Estimates, from a fitted model

For each compound: ML-estimated thermal conductivity [W/(cm K)]; ML-estimated formation enthalpy [eV/atom]; ML-estimated volume per atom [Å³]
Mg3SnO, 0.0284 -1.3 16.85
As0.36Sb1.64O3, 0.0150 -1.4 16.39
NaY0.1Lu0.9F4, 0.0326 -4.0 12.55
BaFPbBiS3, 0.0071 -1.5 25.3
Ru3Ni5, 0.54 0.05 12.06
TiSO, 0.0463 -2.3 14.86
SnTeS4, 0.0136 -0.25 24.5
MgZrS3, 0.0225 -1.8 20.6
Ti0.17Ta0.83, 0.240 -0.01 18.07
Cs3Cu3Si2Ag5S25, 0.0060 -0.44 24.1
Rb4SiSe4, 0.0060 -1.3 35.1
Sc4Se2Cu, 0.0410 -1.1 20.4
C2/m InPS3, 0.0162 -0.49 22.4
Ti6As5Te, 0.050 -1.0 18.17
Cr0.96Ti0.0064Hf0.0996Al0.934, 0.057 -0.21 14.02
NbAgP2S6, 0.0184 -0.52 21.0
NbCu3Se1.44S2.56, 0.0285 -0.67 21.0
TiCo0.99Mn0.01Sb, 0.208 -0.65 16.90
K3BTe3, 0.0092 -0.79 37.0
BaP3HO9, 0.0143 -2.5 13.00
I-4m2 MgCd2Hg2Se5, 0.0088 -0.64 27.6
ErCoS, 0.0417 -1.3 16.81
germanium carbide, 5.4 0.12 11.92
CsK5Te3, 0.0129 -1.2 46.4
Mg2Si0.05Ge0.95, 0.0484 -0.36 21.7
Ni0.75S0.25, 0.118 -0.30 11.89
Tl2Si2Se5, 0.0064 -0.53 28.1
MgGa2GeS6, 0.0182 -1.0 21.9
PbMo0.92Ir0.08O4, 0.0160 -1.7 15.06
Mg2Ge0.51Si0.49, 0.0408 -0.31 21.5
BaZn2In4SeS8, 0.0115 -1.0 24.7
Ge0.63Sn0.37S, 0.0102 -0.44 22.2